crystal, method, remark, result
interface between a-BeTe and InP, ML-r2SCAN with hybrid band edges, a learned potential made the glass; this method failed a lab check, conduction-band offset ΔE_c (BeTe minus InP) 2.17 eV
amorphous Zr0.9Ti0.1O2 on monolayer MoS2, ML-r2SCAN with hybrid band edges, a learned potential made the glass; this method failed a lab check, conduction-band offset ΔE_c (Zr₀.₉Ti₀.₁O₂ minus MoS₂) 1.65 eV